Neural-network predictions for known or invented materials (not calculations).

With ML-r²SCAN, we obtain for tetragonal Nb₁₄MoIr (space group P4₂/mmc) an imaginary part of the interband dielectric function at 1.5 eV of 31.

With ML-r²SCAN, we obtain for monoclinic Hf₂ZrAuC (space group Cm) an imaginary part of the interband dielectric function at 1.5 eV of 21.

With ML-r²SCAN, we obtain for Pt2Zn2Al (space group Imma) an imaginary part of the interband dielectric function at 1.5 eV of 13.

Calculations on rhombohedral Ca₃Zn₁₀Ag₈Sn (space group R3) with ML-r²SCAN yield an imaginary part of the interband dielectric function at 1.5 eV of 27.

Calculations on tetragonal ordered CoTe₀.₅S₀.₅ (space group P-4m2) with ML-r²SCAN yield an imaginary part of the interband dielectric function at 1.5 eV of 18.

With ML-r²SCAN, we obtain for trigonal Hf₄Ti₃Al₃GaMoAu₄ (space group P-3m1) an imaginary part of the interband dielectric function at 1.5 eV of 28.

With ML-r²SCAN, we obtain for triclinic SrPdGa₆ (space group P1) an imaginary part of the interband dielectric function at 1.5 eV of 27.

Calculations on orthorhombic Co₃Ga₅ (space group Cmmm) with ML-r²SCAN yield an imaginary part of the interband dielectric function at 1.5 eV of 21.

Calculations on Cu2HfGe (space group Cmcm) with ML-r²SCAN yield an imaginary part of the interband dielectric function at 1.5 eV of 24.

Calculations on tetragonal Zr₁₂AuLa₃ (space group P4/mmm) with ML-r²SCAN yield an imaginary part of the interband dielectric function at 1.5 eV of 33.

With ML-r²SCAN, we obtain for orthorhombic Zr₂IrSi₂ (space group Immm) an imaginary part of the interband dielectric function at 1.5 eV of 22.

With ML-r²SCAN, we obtain for orthorhombic MgIrSc₂ (space group Cmcm) an imaginary part of the interband dielectric function at 1.5 eV of 20.